Machine-learning estimates, not calculations

ML-estimated HSE gives hydrogen in an interstitial position neighboring substitutional lithium on the titanium site in anatase (TiO2) a pair binding energy (Li_{Ti}^{+} + H_{i}^{+} ⇌ (Li_{Ti}-H_{i})^{2+}, energy cost of separating the pair) of 0.33 eV.